| formula | space group | method | remark | result |
|---|---|---|---|---|
| Pa-3 RuTe2(100) on I-42d CuGaS2(101) | - | ML-r2SCAN+rVV10 with HSE06 band edges | - | hole barrier from RuTe2 into CuGaS2 -0.15 eV |
| rhombohedral Sb2Te3(0001)/cubic BaS(100) stack | - | ML-r2SCAN+rVV10 with HSE06 band edges | - | hole barrier from Sb2Te3 into BaS 0.63 eV |
| Pt(111) on Zr-ended Zr2SnC(0001) (211 MAX structure) | - | ML-r2SCAN+rVV10 | this method failed a lab check | work of interfacial separation per unit area 5.87 J/m2 |
| KCs2AsBr6 | No. 225 | ML-r2SCAN+rVV10 | - | electron band mass 0.59 mₑ |
| cubic ZnS(110)/cubic BaF2(111) | - | ML-r2SCAN+rVV10 | this method failed a lab check | interface separation energy 0.63 J/m2 |
| a-Al2O3 covered by crystalline AgPt, interfacial oxygen 2 nm⁻² | - | ML-r²SCAN | a learned potential made the glass | rigid work of separation 1.65 J/m2 |
| TiPdGe on Si(110), with segregated C | - | ML-r²SCAN | - | interface energy 0.70 J/m2 |
| SrLu2Se4 (strontium lutetium selenide) | No. 62 | ML-r2SCAN+rVV10 | - | shear modulus G 33.3 GPa |